Surrogate-model predictions

surrogate HSE06 gives Na on Mo's site next to O on S's site in 2H-MoS2 in P63/mmc a binding energy (positive if they attract) (Na_Mo(-1) + O_S(0) → Na_Mo–O_S(-1)) of 1.06 eV.
estimated HSE06 predicts that an extra, interstitial Li atom beside an Ag_C substitution in 3C-SiC in F-43m has a pair binding energy for a Fermi level at mid-gap of 1.2 eV.
surrogate HSE06 predicts that a Li_Zn substitution paired with interstitial Cu in wurtzite ZnO has a binding energy of the complex formed via Li_Zn(-1) + Cu_i(+1) → Li_Zn–Cu_i(0) of 1.06 eV.
ML-predicted HSE06 gives a defect pair of an interstitial vanadium atom and a magnesium dopant on an aluminum site in wurtzite aluminum nitride in P63mc a pair binding energy for (Mg_Al-vanadium_i)^+2 formed from Mg_Al^-1 + vanadium_i^+3 (energy cost of separating the pair) of 2.03 eV.
surrogate HSE06 gives N on O's site next to interstitial O in monoclinic ZrO2 (remark: shallow levels aren't counted) a transition level above valence band (+6/+5) of 0.03 eV.
surrogate HSE06 predicts that Nb replacing a Hf atom next to P on the O site in monoclinic HfO2 in P21/c has a binding energy of the neutral pair of 2.35 eV.
ML-HSE06 gives a vacancy of Ga next to interstitial Li in wurtzite GaN a fixed-charge binding energy for v_Ga(-3) + Li_i(+1) → v_Ga–Li_i(-2) of 3.37 eV.
ML-estimated HSE06 gives substitutional Ti on the Ga site and the O_i defect side by side in zinc-blende GaAs in F-43m a binding energy (positive if they attract) (Ti_Ga(+1) + O_i(0) → Ti_Ga–O_i(+1)) of 0.37 eV.
ML-predicted HSE06 predicts that Si on the Al sublattice and interstitial Cu on neighbouring sites in corundum (Al2O3) has an association energy for Si_Al(+1) + Cu_i(+2) → Si_Al–Cu_i(+3) of -0.68 eV.
surrogate HSE06 gives Sc migration by the interstitial mechanism in InGaAs2 in P-4m2 (ordered zinc-blende, charge +1) a kinetic barrier to long-range diffusion of 0.98 eV.
ML-predicted HSE06 gives carbon on the germanium site beside a gold atom occupying a germanium site in germanium a complex binding energy, Au_Ge(-2) + C_Ge(0) → Au_Ge–C_Ge(-2) of 0.25 eV.
ML-estimated HSE06 predicts that C(O) diffusing via V(O) with charge +2 in ZrSiO4 (zircon-type) has a diffusion barrier of 2.38 eV.
ML-HSE06 gives a complex of substitutional Ge on the Ga site and the C_O substitutional defect at nearest-neighbour separation in β-Ga2O3 a E_B (neutral) of 1.39 eV.
surrogate HSE06 predicts that substitutional silver on the gallium sublattice paired with lanthanum on the gallium site in InGaZnO4 in P2/m (an ordered alloy) has a binding energy of the neutral pair of 0.41 eV.
ML-estimated HSE06 predicts that one Co atom in an interstitial position in the first coordination shell of the Au-on-Si substitution in silicon has a charge-conserving binding energy for Au_Si(-1) + Co_i(0) → Au_Si–Co_i(-1) of 1.36 eV.
ML-HSE06 gives sulfur replacing a nitrogen atom paired with an extra, interstitial cobalt atom in c-BN a binding energy (positive if they attract) (S_N(+1) + Co_i(0) → S_N–Co_i(+1)) of 0.17 eV.
estimated HSE06 gives Ta at a site normally held by Cu as a nearest neighbour of interstitial N in cuprite Cu2O a fixed-charge binding energy for Ta_Cu(+2) + N_i(-1) → Ta_Cu–N_i(+1) of 2.04 eV.
ML-HSE06 predicts that Nb on Ga's site next to Te on P's site in zinc-blende GaP (remark: shallow levels aren't counted) has a +3/+2 ionization level above the VBM of 0.01 eV.
ML-r2SCAN predicts that Zn on Si moving with a neighbouring V_Si in C54 TiSi2 has a rate-limiting migration barrier of 1.07 eV.
surrogate HSE06 gives Be on La's site next to Si on La's site in rhombohedral LaAlO3 a stabilization energy of the pair in Be_La(-1) + Si_La(-1) → Be_La–Si_La(-2) of 0.69 eV.
estimated HSE06 predicts that the nearest-neighbour pair of an extra K atom between lattice sites and Al occupying one Ga site in zinc-blende GaSb has an energy lowering upon pairing, Al_Ga(0) + K_i(+1) → Al_Ga–K_i(+1) of 0.03 eV.
ML-estimated HSE06 gives a nearest-neighbor pair of zinc replacing a titanium atom and iron in place of one titanium atom in anatase TiO2 in I41/amd a binding energy (positive if they attract) (Fe_Ti(-1) + Zn_Ti(-2) → Fe_Ti–Zn_Ti(-3)) of -0.14 eV.
ML-HSE06 predicts that a complex of cadmium substituting for silicon and the silicon vacancy in low quartz (SiO2) has a E_B (neutral) of 3.35 eV.
ML-predicted HSE06 gives Te occupying one O site next to W occupying one Hf site in Hf0.5Zr0.5O2 in hafnia's polar orthorhombic form, with Hf and Zr in alternate (001) planes a binding energy (positive if they attract) (between neutral defects) of 0.84 eV.
ML-predicted HSE06 predicts that Al on C's site next to interstitial Ni in diamond has a binding energy with the Fermi level at the conduction band's bottom of -0.04 eV.
ML-r2SCAN gives N_F bound to a nearest-neighbour F vacancy in charge state -1 in fluorite CaF2 a long-range migration barrier of 1.55 eV.
ML-r2SCAN gives migration of interstitial B in CdTe in F-43m (zinc-blende, charge -1) a kinetic barrier to long-range diffusion of 0.76 eV.
ML-predicted HSE06 gives Li at an interstitial site as a nearest neighbour of Y at a site normally held by In in bixbyite In2O3 a binding energy for E_F pinned at the host's own trapped hole's level of 0.01 eV.